Predictions of a model fitted to DFT for possibly hypothetical materials (not first-principles results).

When a (110) slab of Ir<sub>5</sub>FeVAl in Fmm2 is calculated with ML-r²SCAN, the surface energy is 2.69 J/m².

When Fe<sub>11</sub>Ga<sub>4</sub>Ti<sub>6</sub>Te<sub>5</sub> in P-62m is calculated with ML-r²SCAN (remark: without LO-TO splitting), the maximum zone-center phonon frequency (no LO-TO splitting) is 315 cm-1.

We ran ML-r²SCAN on NaY<sub>2</sub>Mn<sub>2</sub>HPdF<sub>6</sub> in Cm and found that its formation energy per atom is -2.75 eV/atom.

We ran ML-r²SCAN+rVV10 on amorphous Nb<sub>0.86</sub>Zr<sub>0.1</sub>Ca<sub>0.04</sub>O<sub>1.146</sub>N<sub>0.83</sub> (remark: a learned potential made the glass) and found that its material density is 5.03 g/cc.

When Nd<sub>2</sub>O<sub>2</sub>Se(0001) on a Ca<sub>4</sub>Sb<sub>2</sub>O(001) substrate is calculated with ML-r²SCAN+rVV10 with HSE06 band edges (remark: 4f levels left out), the valence band offset of the film with respect to the substrate is -1.66 eV.

We ran ML-r²SCAN on a dilute solid solution of sulfur in bcc chromium and found that its enthalpy of solution from the pure element is 1.29 eV.

When substitutional Ge on the P site (GeP) in ordered Sr<sub>0.5</sub>Ca<sub>0.5</sub>P in P-62m is calculated with ML-HSE (remark: further charges may be stable), the E(0/+) - E<sub>VBM</sub> is 0.10 eV.

We ran an ML model of a learned potential on amorphous Si58Sc34Sr4Al4 oxide and found that its mass density ρ<sub>m</sub> is 2.80 g/cc.

We ran ML-r²SCAN on crystalline Nb<sub>3</sub>ScN<sub>4</sub> on an a-ZrO<sub>2</sub> substrate (remark: a learned potential made the glass) and found that its work of adhesion W<sub>ad</sub> for rigid separation is 2.13 J/m².

We ran ML-r²SCAN on WTaNaN<sub>4</sub> in Pm (remark: without LO-TO splitting) and found that its maximum zone-center phonon frequency (no LO-TO splitting) is 979 cm-1.

We ran ML-r²SCAN+rVV10 with HSE06 band edges on Sr<sub>3</sub>BiN(100) contacted by WSi<sub>2</sub>(001) (remark: this method failed a lab check) and found that its φ<sub>Bn</sub> is 0.54 eV.

We ran ML-r²SCAN+rVV10 on amorphous 85.1TeO<sub>2</sub>-4.8Nb<sub>2</sub>O<sub>5</sub>-8.5GeO<sub>2</sub>-1.6Al<sub>2</sub>O<sub>3</sub> (mol%) (remark: a learned potential made the glass) and found that its elastic modulus (E) is 49.8 GPa.

When a neutral vacancy on the N sublattice (VN) in Zr<sub>4</sub>CN<sub>3</sub> in R-3m (N-rich limit) is calculated with ML-r²SCAN, the ΔE<sub>f</sub> is 3.42 eV.

When C2H3FCuN in Pnma is calculated with ML-HSE, the high-frequency dielectric constant is 2.79.

When amorphous 34.1La<sub>2</sub>O<sub>3</sub>-48.5TiO<sub>2</sub>-17.4Nb<sub>2</sub>O<sub>5</sub> (mol%) is calculated with ML-r²SCAN+rVV10 (remark: a learned potential made the glass), the material density is 5.30 g/cc.

When Tl2HgSb9Se15 in P21/c is calculated with ML-r²SCAN+rVV10, the valence-band hole effective mass is 1.59 mₑ.

We ran ML-HSE on Be<sub>2</sub>CuBSe<sub>4</sub> in P-42m and found that its estimated bandgap energy is 2.52 eV.

We ran ML-r²SCAN+rVV10 on Os<sub>14</sub>H<sub>17</sub>ClN<sub>2</sub>OS<sub>2</sub> in P-1 and found that its valence-band hole effective mass is 4.5 mₑ.

We ran ML-r²SCAN on Al<sub>12</sub>BaO<sub>19</sub> in P6<sub>3</sub>mc (remark: without LO-TO splitting) and found that its maximum zone-center phonon frequency (no LO-TO splitting) is 917 cm-1.

When the ZrTe<sub>2</sub>/Bi<sub>2</sub>Te<sub>3</sub> monolayer junction is calculated with ML-r²SCAN+rVV10 with HSE06 band edges (remark: this method failed a lab check), the φ<sub>Bn</sub> is -0.07 eV.

We ran ML-GGA-PBEsol on GdAl23Ge6O48 in #6 and found that its modulus of rigidity is 98 GPa.

We ran ML-r²SCAN on Ca<sub>6</sub>K<sub>2</sub>Si<sub>4</sub>O<sub>15</sub> in Cm and found that its electron effective mass is 0.52 mₑ.

When the Au(100)/SnSe monolayer junction is calculated with ML-r²SCAN+rVV10 with HSE06 band edges (remark: this method failed a lab check), the φ<sub>Bn</sub> is 0.85 eV.

We ran ML-r²SCAN+U on a single Al ↔ V site swap in Co<sub>3</sub>V<sub>4</sub>Al<sub>8</sub>O<sub>25</sub> in Cmc2<sub>1</sub> (charge: 0) and found that its total energy change on exchanging the positions of two nearby atoms is 0.45 eV.

We ran ML-r²SCAN+rVV10 with HSE06 band edges on RbSmO<sub>2</sub>(10-14) contacted by Pt<sub>2</sub>Si<sub>3</sub>(0001) (remark: this method failed a lab check; 4f levels left out) and found that its φ<sub>Bn</sub> is 1.31 eV.

We ran ML-r²SCAN+U on Au<sub>2</sub>OsV<sub>2</sub>Am<sub>2</sub>O<sub>13</sub> in I222 and found that its formation energy per atom is -1.98 eV/atom.

When a dilute solid solution of yttrium in face-centered cubic platinum is calculated with ML-r²SCAN, the enthalpy of solution from the pure element is -3.85 eV.

We ran ML-r²SCAN on InAlAs<sub>2</sub>(001) contacted by Er<sub>5</sub>Ga<sub>3</sub> and found that its specific interfacial energy is -1.29 J/m².

When the B impurity in Al at T = 400 K is calculated with ML-r²SCAN, the segregation free energy at grain boundaries (ΔF<sub>seg</sub>) is -0.88 eV.

We ran ML-HSE on Ca6Nb3InO14 in P21/c and found that its electron effective mass is 1.71 mₑ.

We ran ML-DD-RSH-CAM on interstitial H (H<sub>i</sub>) in ordered Hf<sub>0.5</sub>Ti<sub>0.5</sub>O<sub>2</sub> in I4<sub>1</sub>/a (remark: further charges may be stable) and found that its E(-/0) - E<sub>VBM</sub> is 5.06 eV.

When diamond(111) contacted by TaC is calculated with ML-r²SCAN with HSE06 band edges (remark: this method failed a lab check), the φ<sub>Bn</sub> is 4.46 eV.